Estimated by a model fitted to DFT

We ran ML-r2SCAN+rVV10 on Cc Cu2SiSe3(010) on Immm Rb2PtS2(013) and found that its work of separation is 0.74 J/m².
When HgCdO2(11-1) covered by ScAlCO(01-12) is calculated with ML-r2SCAN+rVV10, the work of separation is 1.74 J/m².
We ran ML-r2SCAN+rVV10 on Ti2O(10-10) covered by Ta2C(10-10) and found that its work of separation is 8.69 J/m².
When NiTe2(0001) covered by Mg(10-10) is calculated with ML-r2SCAN+rVV10, the work of separation is 1.09 J/m².
When Ru7B3(0001) covered by Cu(100) is calculated with ML-r2SCAN+rVV10, the work of separation is 3.84 J/m².
When C2/m As2Te3(001) on P63/mmc CaIn2P2(0001) is calculated with ML-r2SCAN+rVV10, the work of separation is 1 J/m².
We ran ML-r2SCAN+rVV10 on α-W(110) covered by Bi(01-12) and found that its work of separation is 2.64 J/m².
When Al(100) covered by ScRh3(111) is calculated with ML-r2SCAN+rVV10, the work of separation is 4.26 J/m².
When HfC(100) covered by HoTl(110) is calculated with ML-r2SCAN+rVV10, the work of separation is 2.03 J/m².
We ran ML-r2SCAN+rVV10 on Pm-3m ThTe(110) on P-3m1 Pr2O2Se(01-11) (remark: this method failed a lab check: work of separation) and found that its work of separation is 1.2 J/m².
When Si2N2O(110) covered by TmMg(100) is calculated with ML-r2SCAN+rVV10 (remark: this method failed a lab check: work of separation), the work of separation is 2.91 J/m².
When Cmc21 BaZnF4(010) on P4/nmm LaCuOSe(100) is calculated with ML-r2SCAN+rVV10, the work of separation is 0.61 J/m².